# Approximate values from a learned model for materials that may not exist (not first-principles results)

Task: estimate the ML-r²SCAN with HSE06 band edges result for CdS (10-10) covered by LaPt2 (remark: this method failed a lab check).
Answer: Schottky barrier height for electrons -0.10 eV

Q: What does ML-DFT-HSE06 give for SrMg2(PO4)2 (R-3) (remark: without LO-TO splitting)?
A: The highest Γ-point phonon frequency is 1143 cm⁻¹.

Task: estimate the ML-r²SCAN+rVV10 result for the (010) face of Sr3SbAs (Pnma).
Answer: specific surface energy 0.75 J m-2

Q: What does ML-r²SCAN+U give for Cs3Mn4SbO12 (Im-3)?
A: The effective hole mass is 6.9 mₑ.

Q: What does ML-DFT-r2SCAN give for LaLiAg2 (Cmcm)?
A: The intraband plasma frequency is 3.53 eV.

Task: estimate the ML-DFT-r2SCAN result for Ca2Ag3SnZn4 (P-4m2).
Answer: intraband plasma frequency 5.33 eV

Task: estimate the ML-DFT-r2SCAN result for Nb12RuGa3 (Pmmm).
Answer: intraband plasma frequency 2.94 eV

Task: estimate the ML-DFT-r2SCAN result for Lu14Cu2NiSn8Pd14 (P3m1).
Answer: incompressibility 107 GPa